| Compound | Space group | Theory | L* |
|---|---|---|---|
| Sr2La4Ga21Ru9 | P2/m | ML-DFT (r2SCAN) | 75.3 |
| tetragonal La₂SnBi₄ | P-4m2 | ML-r2SCAN+rVV10 | 76.6 |
| orthorhombic Ba₃Cd₂Sb₂As₂ | Cmm2 | ML-r2SCAN+rVV10 | 70.4 |
| rhombohedral LaAl₄CuIn₂ | R-3m | ML-DFT (r2SCAN) | 83.2 |